A fitted model's guesses for possibly hypothetical materials

Within ML-r2SCAN+rVV10, TePd4 (space group Cc) is found to have an E_form (SOC) of -0.2 eV atom⁻¹. Within ML-DFT (r2SCAN), Y2CoRuPt (space group Pc) is found to have an interband ε2 at 1.5 eV of 29. Within ML-DFT (r2SCAN), UTiNb2O10 (space group Fddd) (calculated at 300 K) is found to have a percent 4-phonon contribution to τ⁻¹ of heat-carrying phonons of 16. The point defect Mg_Ta in LaTaO4 (space group P2_1/c) (defect formation energy minimized over growth conditions) was studied in ML-r2SCAN with HSE06 band edges (remark: further charges may be stable), where its E_f(q = +2, EF = E_VBM) equals 1.4 eV. HgMgO2 (space group I-42d) was studied in ML-DFT (r2SCAN), where its estimated band gap including spin-orbit coupling equals 0.5 eV. Within ML-hybrid DFT (HSE06), Li2SiF6(001) (space group P4_2/mnm) (from the bulk band edges) is found to have a CBM depth below vacuum of -0.4 eV. Bi2Sn3O9 (space group P63/m) was studied in ML-DFT (r2SCAN), where its lattice contribution to the static dielectric constant equals 9. Within ML-r2SCAN with HSE06 band edges, F on S's site in Mg5CdS6 (space group C2/m) (in the growth that favours it most) (remark: further charges may be stable) is found to have an E_f(q = -1, EF = E_VBM) of 5.1 eV.